Learned estimates of DFT results (not first-principles results).

ML-r2SCAN gives Ca₄P₂Se (space group No. 63) an electron effective mass m* of 0.5 m_0.
ML-r2SCAN+rVV10 gives Cs₆U₃H₃Se₃Br₁₀ (space group No. 194) an electron effective mass m* of 15 m_0.
ML-r2SCAN+rVV10 gives CsCuPuSe₃ (space group No. 3) an electron effective mass m* of 11 m_0.
ML-r2SCAN+U predicts that Rb3CdNp2O9 (space group P3m1) has an electron effective mass m* of 11 m_0.
ML-r2SCAN gives Na₂Ba₂CaAl₄F₂₀ (space group No. 14) an electron effective mass m* of 0.6 m_0.
ML-r2SCAN+rVV10 predicts that C₁₆H₁₂MnN₈ (space group No. 15) has an electron effective mass m* of 7 m_0.
ML-r2SCAN predicts that Sr₂BiNbO₆ (space group No. 12) has an electron effective mass m* of 0.7 m_0.
ML-r2SCAN+rVV10 predicts that PtOF2 (space group Cc) has an electron effective mass m* of 1.9 m_0.
ML-r2SCAN gives Rb₅Hf₂Zr₂F₂₁ (space group No. 2) an electron effective mass m* of 20 m_0.
ML-r2SCAN+rVV10 predicts that As₆H₇GaO₄ (space group No. 2) has an electron effective mass m* of 1.1 m_0.
ML-r2SCAN gives MgZnWO₄F₂ (space group No. 13) an electron effective mass m* of 3 m_0.
ML-r2SCAN predicts that La9Y2Ti3Mn3S24 (space group P-1) has an electron effective mass m* of 5 m_0.